Estimates, from a fitted model

Columns: ML-estimated bulk modulus [GPa]; ML-estimated characteristic Debye temperature [kelvins]
Zn2Re2O7: 210, 475
TbAgTe2: 45, 182
V0.8W0.2PO5: 42, 447
Im-3 YOs4Sb12: 110, 273
NdAgS2: 66, 249
Rb12Se: 3.1, 64.0
La4N2OS2: 74, 275
EuH9Mn: 30, 368
CdPtSm: 90, 201
BaCa3Si3O10: 100, 504
AlCTa3: 210, 328
Fe1.4Ni1.6P: 180, 403
ZrNiGe: 160, 444
Nb0.02Ta0.98C0.98: 350, 596
HfInRh2: 190, 304
Cs2RuO3: 39, 196
VNi2Pt2O4: 200, 351
MgFe2Se4: 43, 228
TaTi2O5: 190, 514
SrLu2Al2O7: 190, 552
Ta12S: 210, 252
Ag4Co: 110, 232
Ag2Mo3Se4: 69, 209
InPS3: 30, 212